According to ML-HSE06 hybrid DFT, triclinic chromium tantalum oxide (Cr2TaO5) in P-1, #2 has an estimated band gap of 2.19 eV.
At the ML-r2SCAN meta-GGA level, cubic intermetallic Mg10Ga9Cu3Ir2 in Fm-3m, #225 shows an energy of formation of -0.29 eV per atom.
According to ML-r2SCAN+rVV10, bilayer PbRhTe4 (remark: this method failed a lab check) has a work of separation of 0.573 J/m².
At the ML-r2SCAN+rVV10 with HSE06 band edges level, Fd-3m LaRu2(100)/P42/mnm FeF2(001) (remark: this method failed a lab check) shows an electron barrier of 1.70 eV.
At the ML-r2SCAN+rVV10 with HSE06 band edges level, Pm-3m FeRh(110)/Amm2 BaTiO3(100) (remark: this method failed a lab check) shows an electron barrier of 0.42 eV.
According to ML-r2SCAN+rVV10, a-MgAlTaOxNy (Mg:Al:Ta = 77:20:3, O:N = 94:6) (remark: a learned potential made the glass) has a density of 3.26 g/cm³.
According to ML-r2SCAN with HSE06's shift, amorphous Al67Sr21B12 oxide (remark: a learned potential made the glass; this method failed a lab check) has an estimated Tauc gap of 5.59 eV.
According to ML-r2SCANh, monoclinic Cs2Gd7TiIn21S45 in Cm, #8 (remark: without LO-TO splitting) has a top optical phonon of 377 cm⁻¹.
According to ML-r2SCAN meta-GGA, tetragonal Zr2VGeAs in P4/mmm, #123 has an estimated band gap of 0.00 eV.
According to ML-HSE06 + spin-orbit coupling, the junction between GaAs and Ga0.75Al0.25P grown on GaAs(001) (remark: this method failed a lab check) has an electron barrier from the first layer into the second of -0.02 eV.
At the ML-r2SCAN meta-GGA level, tetragonal BeCAs2 in I-42d, #122 shows an electronic permittivity of 9.5.
According to ML-r2SCAN+rVV10, two-layer TiThS4 (remark: this method failed a lab check) has a work of separation of 0.306 J/m².
According to ML-HSE06 + spin-orbit coupling, the junction between Ge0.6875Si0.3125 and AlAs0.125P0.4375Sb0.4375 grown on GaAs(110) (remark: this method failed a lab check) has an electron barrier from the first layer into the second of -0.21 eV.
At the ML-r2SCAN meta-GGA level, monoclinic intermetallic Mg3Au2Zn4 in C2/m, #12 shows an estimated band gap of 0.00 eV.
According to ML-HSE06 hybrid DFT, silver-site strontium (Sr(Ag)) in orthorhombic thulium silver selenide (TmAgSe2) in P212121, #19 (remark: further charges may be stable; 4f levels left out) has a transition level above valence band (+1/0) of 2.03 eV.
At the ML-r2SCAN meta-GGA level, the MoPd/a-Al2O3 interface, with 2 O/nm² at the interface (remark: a learned potential made the glass; this method failed a lab check) shows an effective work function of 4.77 eV.
At the ML-r2SCAN on a learned potential's paths level, Ba migration by the interstitial mechanism in Ba3Sm2O6 in I4/mmm (charge: 2, path: the easiest) shows a migration barrier of 0.65 eV.
At the ML-r2SCAN, quasi-harmonic to first order level, LaFe4Rh8 in I4/mmm shows a mean linear thermal expansion at 300 K by r2SCAN of 9.8 10⁻⁶/K.
According to ML-r2SCAN meta-GGA, cubic hafnium manganese iron hydride (Hf2MnFe3H8) in Fd-3m, #227 has an energy of formation of -0.18 eV per atom.
At the ML-r2SCAN with HSE06's shift level, a-Ag6Co5Si89 (remark: a learned potential made the glass; this method failed a lab check) shows an estimated Tauc gap of 1.23 eV.
According to ML-r2SCAN meta-GGA, orthorhombic K2MgGeS4 in Pmn21, #31 has a shear modulus of 12.3 GPa.
According to ML-r2SCAN+rVV10, monolayer BiOCl contacted by NiAl(110) has a unrelaxed work of separation of 0.25 J/m².
At the ML-r2SCAN meta-GGA level, a (211) slab of tetragonal niobium gallium boride (Nb5GaB2) in I4/mcm, #140 shows an adsorption energy of OOH by r2SCAN of 1.38 eV.
At the ML-HSE06, on the structure from r2SCAN+rVV10 level, monoclinic scandium vanadium oxide (Sc2V3O8) in C2/m, #12 shows an electronic permittivity in HSE06 of 5.13.